Estimates, from a fitted model

# ML-estimated characteristic Debye temperature [K]
ZnBiO5P = 351
Mg0.75Mn0.25As4 = 282
Lu0.57MnSc0.43Si = 378
Ni16Zn6As7 = 295
Co2SrO3 = 398
SnIrO3 = 376
Ag2ZnCl4 = 130
Ge2Te = 218
Nb0.7Ru1.3 = 372
BaNSn = 204
Co2Zr3Sr3O12 = 512
Co0.28Cu0.72Pt3 = 273
LaMn3Ni5 = 321
Zn2PrSb2 = 227
Ba3Si2P4 = 279
Ti0.63Hf0.37C [Fm-3m] = 700